# A fitted model's guesses for known or invented materials

Within an ML model of a dielectric-dependent hybrid+SOC, the LaScO$_{3}$/LaAl$_{0.25}$Sc$_{0.75}$O$_{3}$ heterojunction (substrate: PrScO$_{3}$(001)) (remark: this method failed a lab check) is found to have a hole barrier from the first layer into the second of -0.04 eV.

a rhombohedral MnTi3C4(01-18) slab (R-3m, No. 166) was studied in an ML model of the study of adsorption in HSE06+D4 (starting from r2SCAN's structures), where its adsorption energy of Cl by HSE06+D4 equals -0.93 eV.